Approximate values: calculated results with some random noise added.

The approximate HSE data give the migration barrier for 3D percolation for Sb hopping between interstitial positions in cuprite Cu2O (singly positive) (remark: The lowest form's or the saddle's largest moves, in the smaller cell and then in HSE06, add up to over 0.8 Å, so HSE06's value is less sure; In HSE06, in the smaller cell, the end of a hop relaxed to below the form that HSE06's barrier counts from, so that barrier may be too low by about 0.2 eV) as about 0.34 eV.
For the charge-state transition level (+/-) referenced to the VBM for Sn_Si-F_i in diamond cubic Si, the approximate r²SCAN value is 0.71 eV.
The short answer is that the approximate HSE metastable charge-state transition level (5+/4+) referenced to the VBM for N_O-H_i in hexagonal La2O3 (remark: N_O–H_i(+5) may not be converged) is 1.4 eV.
In the approximate r²SCAN description of a Ca3Cd/a-Al2O3 gate stack (remark: a learned potential made the glass), the ideal work of separation with unrelaxed surfaces is about 2.8 J m⁻².
Method: approximate r²SCAN+rVV10 with HSE06 band edges; property: conduction band lineup (BN measured from ZrNBr); structure: a vertical BN/ZrNBr heterostructure of monolayers; value: 3.56 eV.
Property: charge-state transition level (0/2-) referenced to the VBM; system: Cl_Te-N_Te in sphalerite ZnTe (remark: the host may rearrange around Cl_Te–N_Te(-2)); approximate r²SCAN value: about 1.93 eV.
Note on RuO2 on top of SiGe(100) (remark: this method failed its lab check): n-type barrier height with approximate r²SCAN with HSE06 band edges is about 0.56 eV.
Property: ideal work of separation with unrelaxed surfaces; system: a crystalline TiZrC2/a-ZrO2 gate stack (remark: a learned potential made the glass); approximate r²SCAN value: 2.36 J m⁻².
For the conduction band lineup (Si3Ge measured from GeO2) for tetragonal Si3Ge(210) [diamond structure (310)] grown on tetragonal GeO2(100), the approximate r²SCAN+rVV10 with HSE06 band edges value is 0.52 eV.
[approximate HSE] The metastable charge-state transition level (-/2-) under the CBM for Mg_Hf-N_O in ferroelectric orthorhombic HfO2 (remark: Mg_Hf–N_O(-1) has rearranged away from the named sites; the host may rearrange around Mg_Hf–N_O(-1)) is 3.2 eV.
Question: For Ga for Si in plane 1 (site 1, with 1 Ge and 3 Si as neighbours) at a contact of amorphous Ti0.33(Si,Ge)0.67 on Si0.5Ge0.5, sample 3, what is the impurity segregation energy from the bulk in approximate r²SCAN (Ansatz, unrelaxed)? Answer: -0.1 eV.
For a vertical CF/MgBr2 heterostructure of monolayers, the approximate r²SCAN+rVV10 with HSE06 band edges conduction band lineup (CF measured from MgBr2) is about -1.7 eV.
